Properties predicted by machine learning for real and hypothetical materials (not calculations):

We ran ML-r2SCAN on TaTi5CuAgPd10 (P4/mmm) and found that its cohesive energy with SOC is 4.9 eV/atom.
When Zr5Sc2Sb3Pd10Ru (P63/mcm) is calculated with ML-r2SCAN, the cohesive energy with SOC is 5.2 eV/atom.
When Y3In4Mo2Ir6Pt2 (Imm2) is calculated with ML-r2SCAN, the cohesive energy with SOC is 5.4 eV/atom.
When Zr7Mn7H4PdAu (P4/m) is calculated with ML-r2SCAN, the cohesive energy with SOC is 4.4 eV/atom.
We ran ML-r²SCAN+rVV10 on Mn4Al3VTe10Se2 (P-1) and found that its cohesive energy with SOC is 3.4 eV/atom.
We ran ML-r2SCAN on CaEu3Al12Ag2 (R3m) and found that its cohesive energy with SOC is 3.5 eV/atom.
When Zr9O2N4 (P-3c1) is calculated with ML-r2SCAN, the cohesive energy with SOC is 6.8 eV/atom.
When Au6In8Sn (R-3) is calculated with ML-r2SCAN, the cohesive energy with SOC is 3.1 eV/atom.
When BaMg3Zn (P21/m) is calculated with ML-r2SCAN, the cohesive energy with SOC is 1.8 eV/atom.
We ran ML-r2SCAN on Y2Ir3GaAl4 (P-4m2) and found that its cohesive energy with SOC is 5.3 eV/atom.
When Rb4Y3Lu4TlO16 (P-421m) is calculated with ML-r2SCAN, the cohesive energy with SOC is 5.7 eV/atom.
When CsNaCdPbF6 (P2_1/c) is calculated with ML-r2SCAN, the cohesive energy with SOC is 3.6 eV/atom.
We ran ML-r2SCAN on Ti3Ta3C (Fd-3m) and found that its cohesive energy with SOC is 6.5 eV/atom.
When LaSnSb2 (C222_1) is calculated with ML-r²SCAN+rVV10, the cohesive energy with SOC is 4.0 eV/atom.
We ran ML-r2SCAN on Sn2NbS (R-3m) and found that its cohesive energy with SOC is 4.2 eV/atom.
We ran ML-r2SCAN on Hf4GaSnC2 (P-6m2) and found that its cohesive energy with SOC is 6.5 eV/atom.
We ran ML-r2SCAN on Sr3CaCo2O6 (P-43m) and found that its cohesive energy with SOC is 5.2 eV/atom.
When RhTeS2 (P2/m) is calculated with ML-r²SCAN+rVV10, the cohesive energy with SOC is 3.8 eV/atom.
We ran ML-r2SCAN on Ti5Ag (Cmmm) and found that its cohesive energy with SOC is 4.3 eV/atom.
We ran ML-r2SCAN on SnGe2Si (I-42d) and found that its cohesive energy with SOC is 3.7 eV/atom.
When Sr4Au9Ba13 (Pmm2) is calculated with ML-r2SCAN, the cohesive energy with SOC is 3.1 eV/atom.
When Nb3Pd2Ir (R-3m) is calculated with ML-r2SCAN, the cohesive energy with SOC is 6.1 eV/atom.
We ran ML-r2SCAN on Pd4Rh2Ge (I-42d) and found that its cohesive energy with SOC is 4.6 eV/atom.
When Ta5Zn2GaRe3 (R-3m) is calculated with ML-r2SCAN, the cohesive energy with SOC is 6.2 eV/atom.